Estimates from a network trained on simulations for possibly hypothetical materials.

monoclinic CsSr4YAs4 (space group P21/c)
functional: ML-r²SCAN
κ_L (avg., isotopically pure, 300 K, r2SCAN-BTE): 0.73 W/(m·K)

Ga2SeO6 (space group P42/mnm), at 300 K
functional: ML-r²SCAN
lattice thermal conductivity without isotope scattering: 19.3 W/(m·K)

orthorhombic Ag6SbPS8 (space group Pca21), temperature: 300
functional: ML-r2SCAN+rVV10
κ_L (avg., isotopically pure, 300 K, r2SCAN-BTE): 0.311 W/(m·K)

NaLiSi2O5 (space group I-4), at 300 K
functional: ML-r²SCAN
lattice thermal conductivity without isotope scattering: 3.5 W/(m·K)